Neural-network predictions for possibly hypothetical materials (not simulated directly).

1. VO(SO4)·6H2O [#2], at 300 K: ML-r²SCAN+U k_L (no isotope scattering) 1.87 W m⁻¹ K⁻¹
2. AlWO2Cl4 [#9], at 300 K: ML-r²SCAN+U k_L (no isotope scattering) 3.9 W m⁻¹ K⁻¹